Formula & Symmetry & Method & Electron density-of-states effective mass [m_e] \\
\hline
Zn4Cd3Se3S4 & Cmme & ML-r2SCAN meta-GGA & 0.165 \\
V$_2$ZrO$_6$ & C2/c & ML-r²SCAN+U & 4.3 \\
LiAgGeF6 & P312 & ML-r2SCAN meta-GGA & 0.56 \\
Ge$_{16}$H$_{13}$FO$_4$ & P$\bar{1}$ & ML-r²SCAN+rVV10 & 1.66 \\
BiBa$_4$PBr$_2$ & P2/m & ML-r²SCAN+rVV10 & 0.79 \\
Cs2LaSnBiH2 & P3m1 & ML-r²SCAN+rVV10 & 0.76 \\
AgRbCs$_2$F$_4$ & P2/m & ML-r2SCAN meta-GGA & 0.57 \\
Si$_6$H$_6$O$_2$S & P2$_1$/c & ML-r²SCAN+rVV10 & 2.44 \\
V$_2$MgSe$_2$S & P2$_1$/m & ML-r²SCAN+rVV10 & 3.6 \\
Rb3KNa2Bi2 & P3m1 & ML-r²SCAN+rVV10 & 0.096 \\
SnBiRbCl$_6$ & P312 & ML-r²SCAN+rVV10 & 1.11 \\
MgCu$_2$GeSe$_2$Te$_2$ & C2 & ML-r2SCAN meta-GGA & 0.139 \\
K2NbBr4I2 & C2/m & ML-r²SCAN+rVV10 & 2.7 \\
Zn$_2$AgNaF$_8$ & Cmmm & ML-r2SCAN meta-GGA & 9.6 \\
Mg2(BO3)(OH) & Ama2 & ML-r²SCAN+rVV10 & 0.53 \\
Ba3BeZnSi2Bi2As4 & Cm & ML-r2SCAN meta-GGA & 0.67 \\
CaZrAuF10 & P21/c & ML-r2SCAN meta-GGA & 22.2 \\
CrK$_3$Br$_6$ & Fdd2 & ML-r²SCAN+U+rVV10 & 5.4 \\
Tl$_2$AgSi$_2$O$_6$ & P$\bar{1}$ & ML-r2SCAN meta-GGA & 3.9 \\
NaLiUSe3 & Cmcm & ML-r²SCAN+rVV10 & 6.1 \\
ZnCd$_2$SbI$_3$ & Pm & ML-r²SCAN+rVV10 & 0.183 \\
YNaCs$_2$Br$_6$ & I4/m & ML-r²SCAN+rVV10 & 5.2 \\
In$_3$Na$_2$KCl$_6$ & C2/m & ML-r²SCAN+rVV10 & 0.89 \\
Li$_2$FeH$_2$P$_2$O$_6$ & Pnma & ML-r²SCAN+U & 17.7 \\
TaSb$_3$O$_8$ & P$\bar{1}$ & ML-r²SCAN+rVV10 & 1.09 \\
Li5Y3ThS9 & Pbca & ML-r2SCAN meta-GGA & 1.21 \\
BiCuLaO$_6$ & P$\bar{3}$1c & ML-r²SCAN+U & 9.3 \\
C$_5$H$_6$N$_2$O$_2$S & P$\bar{1}$ & ML-r²SCAN+rVV10 & 5.7 \\
NiRa$_2$O$_2$Cl & R$\bar{3}$m & ML-r²SCAN+rVV10 & 5.5 \\
VPaO$_5$ & P222$_1$ & ML-r2SCAN meta-GGA & 6.5 \\
Sr2ScO3Br & P4/nmm & ML-r²SCAN+rVV10 & 0.71 \\
AlMnCsCl$_6$ & P312 & ML-r²SCAN+U+rVV10 & 2.57 \\